| Compound | Space group | Case | Functional | Remark | Result |
|---|---|---|---|---|---|
| Ir (iridium) | Fm-3m, cubic | dilute Ni impurity | ML-DFT-r2SCAN | - | heat of solution from its element 0.22 eV |
| amorphous Al0.7Lu0.3O1.5 on 4H-SiC | - | - | ML-r²SCAN with hybrid band edges | a learned potential made the glass; this method failed a lab check | electron barrier 0.81 eV |
| cubic ZnGa<sub>2</sub>O<sub>4</sub>(110)/hexagonal MoTe<sub>2</sub>(0001) heterojunction | - | - | ML-r²SCAN+rVV10 with HSE06 band edges | - | valence offset (film less substrate) -3.05 eV |
| F<sub>6</sub>MnTl | P-1, triclinic | - | ML-r²SCAN+U | - | formation energy -2.35 eV per atom |